We used a machine-learned model to estimate what the named method would give for every value below; these are not calculations or measurements. Some random noise has been added.

Note that the ML-predicted r²SCAN relaxed separation work (lower of the values for leaving the impurity on the film or on the substrate) for V (110)/La$_2$SiO$_5$ ($\bar{1}$01) (X1 oxyorthosilicate structure) with 13.8 fluorine atoms per square nanometre between film and substrate (remark: not checked against measurements) is 0.3 J m-2.
[ML-predicted r²SCAN] The relaxed work of separation for the TiN (001)/PtSi (111) (MnP structure) interface with 3.0e14 atoms/cm² of fluorine (remark: not checked against measurements) is about 0.58 J m-2.
Question: For an overlayer of CuAu (101) on MoB (112) (α-MoB structure) with manganese at a coverage of 0.17 ML at the buried interface (remark: not checked against measurements), what is the impurity-modified work of separation in ML-predicted r²SCAN? Answer: 2.6 J m-2.
Applied to Sn (100) on Pd$_2$Si (10$\bar{1}$1) (Fe2P structure) with 1 ML of carbon between them (remark: this method has passed no lab check, and failed one on pairs that react), ML-predicted r2SCAN+rVV10 gives the impurity-modified work of separation as 1.06 J m-2.
For the interfacial work of separation (both surfaces relaxed, impurity retained by the one that binds it more strongly) of Rh (001) in contact with O-ended PdCoO$_2$ (0001) (delafossite structure) across an interface containing 10.9 atoms of titanium per square nanometre (remark: this method has passed no lab check, and failed one on pairs that react), ML-predicted r2SCAN+rVV10 yields 6.6 J m-2.
We report the ML-predicted r2SCAN+rVV10 interfacial work of separation for an overlayer of RuAl (110) on SrHfO$_3$ (001) (orthorhombic perovskite structure) with 6.4e14 zirconium atoms per square centimetre at the buried interface (remark: this method failed a lab check: a work of adhesion's change between two substrates) as 1.8 J m-2.
The predicted impurity-modified work of separation for Mg (0001) on MgO (001) (rock salt structure) with 1.1e15 manganese atoms per square centimetre where the two meet (remark: this method failed a lab check: a work of adhesion's change between two substrates), using ML-predicted r2SCAN+rVV10, is 1.1 J m-2.
For reference, the ML-predicted r2SCAN+rVV10 relaxed film-substrate work of separation for the Rh (001)/Si$_3$N$_4$ (0001) (β-silicon nitride structure) junction incorporating carbon at 0.67 monolayer coverage (remark: this method failed its lab check) is 3.29 J m-2.
